Surrogate-model predictions

Compound, Functional, Remark, Work of separation [J/m²]
B₆O (011̄2)/Zn₂PN₃ (100), estimated r2SCAN+rVV10, -, 3.12
ZrNi₃ (101̄0)/LuPd (100), estimated r2SCAN+rVV10, -, 4.02
YNiBi (110)/CuAlS₂ (110), estimated r2SCAN+rVV10, -, 1.05
MnPt (101)/ZnF₂ (101), estimated r2SCAN+rVV10, this method failed a lab check: work of separation, 1.27
Be (0001)/CoGa (110), estimated r2SCAN+rVV10, -, 3.53
Fm-3m Pd(110) on C2/m As2Te3(100), estimated r2SCAN+rVV10, this method failed a lab check: work of separation, 2.41
Ga₂O₃ (0001) (corundum type)/Os (0001) interface, estimated r2SCAN+rVV10, this method failed a lab check: a work of adhesion's change between two substrates, 1.36
Cu₂HgSiS₄ (010)/Ba₃Nb₂O₈ (011̄2), estimated r2SCAN+rVV10, -, 0.58
Fd-3m YIr2(100) on Fd-3m YPt2(100), estimated r2SCAN+rVV10, -, 4.96
Pm-3m LuMg(100) on P-6m2 WC(10-10), estimated r2SCAN+rVV10, -, 4.2
Ta₂Ni (101)/AlGaN₂ (010) [wurtzite (10-10)], estimated r2SCAN+rVV10, this method failed a lab check: work of separation, 3.15
MnO₂ (100)/LiI (100), estimated r2SCAN+rVV10, -, 0.62